Task: estimate the ML-DFT-r2SCAN result for Bi1 Cu6 Se1 (space group P4/mmm, tetragonal).
Answer: shear modulus 24.0 GPa